Read every value below as a machine-learned estimate of what the stated method would give, not as a calculation or measurement. Some random noise has been added.

For interstitial O adjacent to the Sc interstitial in crystalline InGaZnO4, with Ga and Zn ordered in rows, the ML-predicted HSE06 binding energy (cost of moving the two defects far apart, all species neutral) is 3.0 eV.
Entry for a vacancy with one Te and two B on neighbouring lattice sites in Si: ML-predicted HSE06 overall cluster binding energy (all species neutral, positive when more stable than the fully separated parts) = 4.1 eV.
The neutral-state binding energy for a pair of adjacent defects in GeO2 (P42/mnm) comprising C occupying one O site and Cl occupying one O site, according to ML-predicted HSE06, is 1.9 eV.
In this work, the pair binding energy (neutral charge states, negative if unbound) for a pair of adjacent defects in bixbyite Y2O3 comprising the Hf interstitial and S occupying one O site at the ML-predicted HSE06 level is 0.26 eV.
Within the ML-predicted r2SCAN approximation, the minimum segregation energy (interface minus semiconductor interior, at the most favourable site) for substitutional Be at the Yb (fcc)/Ge(111) interface (remark: an idealized interface) takes the value -0.52 eV.
The entry for a defect pair in germanium with one Pd atom in place of a host Ge atom next to interstitial W records the ML-predicted HSE06 binding energy (neutral pair relative to its separate neutral parts, positive if bound) as 1.99 eV.
With ML-predicted HSE06, the binding energy of the added interstitial for the C_i defect bound to the vacancy-centred CV cluster in germanium (remark: all defects neutral) is 3.81 eV.
In the case of a monovacancy with three In substituted in its first shell in silicon after capturing one Al atom in an interstitial position (remark: all defects neutral), the stepwise interstitial binding energy from ML-predicted HSE06 is 2.3 eV.
The value we adopt for the ML-predicted HSE06 stepwise interstitial binding energy of the defect in Ge made by adding the F interstitial to the SbV cluster (remark: all defects neutral) is 1.87 eV.
Q: What is the ML-predicted HSE06 defect-defect binding energy for the Sc_i defect next to the Ag-on-Sn substitution in SnO2 (P42/mnm) (remark: all defects neutral)? A: about 4.9 eV.
Question: For one Be atom in place of a host Si atom at the plane of contact between RhO2 and SiGe(001) (remark: an idealized interface), what is the dopant segregation energy (positive if the dopant prefers the semiconductor interior to every interface site) in ML-predicted r2SCAN? Answer: -1.8 eV.
